Estimated by a model fitted to DFT

fcc Ag(110) deposited on perovskite SrBiO$_3$(010) by estimated r²SCAN+rVV10 (remark: this method failed a lab check: work of separation) → work of separation W$_{sep}$ 1.31 J/m^2
I4/mmm Sr3Ti2O7(001) on I-42m Cu2CdSnTe4(103) by estimated r²SCAN+rVV10 → work of separation W$_{sep}$ 0.36 J/m^2